{"formula": "orthorhombic Cs₃BiO₄", "sg": "Pnma, orthorhombic", "xc": "ML-r²SCAN+rVV10", "hole density of states mass [m_e]": 12.1}
{"formula": "Cs2RbCaF5", "sg": "P4/mmm", "xc": "ML-r²SCAN+rVV10", "hole density of states mass [m_e]": 12.9}
{"formula": "orthorhombic Fr₂SnO₅", "sg": "Imm2, orthorhombic", "xc": "ML-DFT (r2SCAN)", "hole density of states mass [m_e]": 9.6}
{"formula": "trigonal CaAl₂Si₂O₈", "sg": "P-3c1, trigonal", "xc": "ML-DFT (r2SCAN)", "hole density of states mass [m_e]": 9.4}
{"formula": "monoclinic BaMg₃(P₂O₇)₂", "sg": "P2₁/c, monoclinic", "xc": "ML-DFT (r2SCAN)", "hole density of states mass [m_e]": 9.6}
{"formula": "Nd3MoO6(BO3)", "sg": "P63", "xc": "ML-DFT (r2SCAN)", "hole density of states mass [m_e]": 8.8}
{"formula": "rhombohedral RbICl₂", "sg": "R-3m, rhombohedral", "xc": "ML-r²SCAN+rVV10", "hole density of states mass [m_e]": 4.3}
{"formula": "CoPdF5", "sg": "Immm", "xc": "ML-r²SCAN+U", "hole density of states mass [m_e]": 4.0}
{"formula": "triclinic Zn₂P₂Se₆", "sg": "P-1, triclinic", "xc": "ML-r²SCAN+rVV10", "hole density of states mass [m_e]": 1.78}
{"formula": "orthorhombic CuPtSbS₃", "sg": "P2₁2₁2₁, orthorhombic", "xc": "ML-DFT (r2SCAN)", "hole density of states mass [m_e]": 2.21}
{"formula": "KCsEuTaO5", "sg": "P4/nmm", "xc": "ML-DFT (r2SCAN)", "hole density of states mass [m_e]": 6.8}
{"formula": "tetragonal AlGa₂Ag₃Se₃S₃", "sg": "I-4, tetragonal", "xc": "ML-DFT (r2SCAN)", "hole density of states mass [m_e]": 1.57}
{"formula": "rhombohedral SnHF₂", "sg": "R3m, rhombohedral", "xc": "ML-r²SCAN+rVV10", "hole density of states mass [m_e]": 3.84}
{"formula": "tetragonal Na₂KLaBr₆", "sg": "I4/m, tetragonal", "xc": "ML-r²SCAN+rVV10", "hole density of states mass [m_e]": 10.5}
{"formula": "cubic V₂O₅", "sg": "F-43m, cubic", "xc": "ML-r²SCAN+rVV10", "hole density of states mass [m_e]": 9.3}
{"formula": "monoclinic Ca₂NbN₃", "sg": "C2/c, monoclinic", "xc": "ML-DFT (r2SCAN)", "hole density of states mass [m_e]": 1.22}